amorphous 91.3TiO<sub>2</sub>–8.7Bi<sub>2</sub>O<sub>3</sub> (mol%)
functional: ML-r2SCAN with HSE06's shift
remark: a learned potential made the glass; this method failed a lab check
predicted Tauc gap: 3.78 eV

amorphous Sb57W25Ge11Hf7 oxide
functional: ML-r2SCAN with HSE06's shift
remark: a learned potential made the glass; this method failed a lab check
predicted Tauc gap: 3.76 eV